Surrogate-model predictions

InAs(100) (F-43m) covered by CdZnTe2(100) (P-4m2) [zincblende (110)] by ML-r2SCAN+rVV10 => work of separation 0.72 J/m²
NbGe2(0001) (P6222) covered by Li(110) (Im-3m) by ML-r2SCAN+rVV10 => work of separation 1.95 J/m²
Na4OI2(001) (I4/mmm) covered by AuBr(001) (P42/ncm) by ML-r2SCAN+rVV10 => work of separation 0.18 J/m²
Fd-3m ZrW2(110) on F-43m YNiSb(110) by ML-r2SCAN+rVV10 (remark: this method failed a lab check: work of separation) => work of separation 3.24 J/m²
Ti8C5(0001) (R-3m) covered by Ti2InN(0001) (P63/mmc) by ML-r2SCAN+rVV10 => work of separation 5.73 J/m²
PtSi(011) (Pnma) covered by Co(10-11) (P63/mmc) by ML-r2SCAN+rVV10 => work of separation 3.34 J/m²
P42/mnm CrO2(101) on Pm-3m NiAl(110) by ML-r2SCAN+rVV10 => work of separation 2.12 J/m²
SrAs(10-10) (P-62m) covered by Hf2Ge(101) (I4/mcm) by ML-r2SCAN+rVV10 (remark: this method failed a lab check: work of separation) => work of separation 1.66 J/m²
ZrS3(001) (P21/m) covered by YTaO4(001) (P2/c) by ML-r2SCAN+rVV10 => work of separation 0.28 J/m²
LiTl(111) (Pm-3m) covered by NiSi2(111) (Fm-3m) by ML-r2SCAN+rVV10 => work of separation 1.59 J/m²
P63/mmc MoTe2(0001) on Imma Zn2SnO4(101) [spinel (111)] by ML-r2SCAN+rVV10 => work of separation 0.59 J/m²
NaHoS2(10-14) (R-3m) covered by Zr3Te(100) (I-4) by ML-r2SCAN+rVV10 (remark: this method failed a lab check: work of separation) => work of separation 1.25 J/m²
P4/nmm ThOTe(001) on P-3m1 MgAl2C2(0001) by ML-r2SCAN+rVV10 => work of separation 0.54 J/m²
In(001) (I4/mmm) covered by YB4(001) (P4/mbm) by ML-r2SCAN+rVV10 => work of separation 1.97 J/m²
SnO2(101) (P42/mnm) covered by PdGe(011) (Pnma) by ML-r2SCAN+rVV10 (remark: this method failed a lab check: work of separation) => work of separation 1.33 J/m²
P4/mmm CoPt(100) on Cmcm Pd3Te2(010) by ML-r2SCAN+rVV10 => work of separation 3.19 J/m²